Estimates, from a fitted model

Columns: ML-estimated polycrystalline Young's modulus [GPa]; ML-estimated shear modulus [gigapascals]
Ba(NaO)2 | 90 35.2
Ti2AlRu | 190 75
Zn4N | 100 38.0
HfNb2O7 | 190 74
Tl2Ge7SbAs2 | 61 24.7
HoVSe | 120 46.8
Ni0.3Co0.7Se | 90 33.6
LaB2SbAs2 | 130 56